Machine-learning estimates for real and hypothetical materials (not simulated directly):

When the Ge0.53125Si0.46875–Ge heterointerface, (001) orientation, at the in-plane lattice constant of Si0.90625Sn0.09375 is calculated with ML-HSE06 + SOC (remark: this method failed a lab check), the hole barrier from the first layer into the second is -0.50 eV.

We ran ML-HSE06 + SOC on GaAs0.4375Sb0.5625/In0.125Ga0.875Sb on InAs0.25P0.75(001) (remark: this method failed a lab check) and found that its hole barrier from the first layer into the second is -0.41 eV.

We ran ML-HSE06 + SOC on the Ga0.5625In0.4375As–Ga0.875In0.125P heterointerface, (110) orientation, at the in-plane lattice constant of Ge (remark: this method failed a lab check) and found that its hole barrier from the first layer into the second is 0.58 eV.

When the Ga0.8125In0.1875P–Hg0.125Zn0.3125Mg0.5625Se heterointerface, (001) orientation, at the in-plane lattice constant of GaAs is calculated with ML-HSE06 + SOC (remark: this method failed a lab check), the hole barrier from the first layer into the second is 0.71 eV.

When the GaAs–ZnS heterointerface, (001) orientation, at the in-plane lattice constant of GaAs0.3125P0.6875 is calculated with ML-HSE06 + SOC (remark: this method failed a lab check), the hole barrier from the first layer into the second is 1.64 eV.

When the Ge0.03125Si0.96875–Si0.6875Ge0.1875Sn0.125 heterointerface, (001) orientation, at the in-plane lattice constant of Si0.5Ge0.5 is calculated with ML-HSE06 + SOC (remark: this method failed a lab check), the hole barrier from the first layer into the second is -0.38 eV.

When In0.1875Ga0.8125N/Al0.9375Ga0.0625N on Al0.1875Ga0.8125N(10−10) is calculated with ML-HSE06 + SOC (remark: this method failed a lab check), the hole barrier from the first layer into the second is 0.89 eV.

When the Si–Cd0.375Mg0.625S0.4375Se0.5625 heterointerface, (001) orientation, at the in-plane lattice constant of InP is calculated with ML-HSE06 + SOC (remark: this method failed a lab check), the hole barrier from the first layer into the second is 1.54 eV.

When the ZnSe–Ge0.0625Si0.9375 heterointerface, (110) orientation, at the in-plane lattice constant of Si0.25Ge0.75 is calculated with ML-HSE06 + SOC (remark: this method failed a lab check), the hole barrier from the first layer into the second is -0.86 eV.

When the CdSe–Al0.125Ga0.875As0.25P0.75 heterointerface, (001) orientation, at the in-plane lattice constant of Zn0.625Cd0.375Se is calculated with ML-HSE06 + SOC (remark: this method failed a lab check), the hole barrier from the first layer into the second is -0.53 eV.

When the In0.8125Ga0.1875As0.1875P0.8125–In0.4375Al0.5625As0.9375Sb0.0625 heterointerface, (110) orientation, at the in-plane lattice constant of InAs0.9375P0.0625 is calculated with ML-HSE06 + SOC (remark: this method failed a lab check), the hole barrier from the first layer into the second is -0.10 eV.

We ran ML-HSE06 + SOC on the Mg0.6875Hg0.3125S–GaAs heterointerface, (110) orientation, at the in-plane lattice constant of Cd0.4375Mg0.5625S0.9375Se0.0625 (remark: this method failed a lab check) and found that its hole barrier from the first layer into the second is -1.70 eV.